These notes report only estimates from a machine-learned model of what the named methods would give, not calculations or measurements. Some random noise has been added.

Turning to one Ti atom in an interstitial position at the boundary between Si(111) and a film of Pt2Ga3 (relaxed from COD 7221119) (remark: an idealized interface), the surrogate r2SCAN energy of segregation (dopant at the optimal interface site minus dopant in the semiconductor) amounts to about -1.28 eV.
Property: neutral-state binding energy; system: the 1NN complex of Sb on the Mo sublattice with one Ge atom in place of a host Mo atom in monolayer MoSe2; surrogate HSE06 value: 0.9 eV.
In surrogate r2SCAN, the best-site segregation energy associated with the Nb (bcc)/Ge(001) heterointerface hosting S substituting for Ge (remark: an idealized interface) is -3.46 eV.
For a system consisting of the Sb_Si substitutional defect at the Sc5Si3/SiGe(001) interface (remark: an idealized interface), the surrogate r2SCAN bulk-to-interface transfer energy (dopant energy at the best interface site minus that in the semiconductor) is about -0.95 eV.
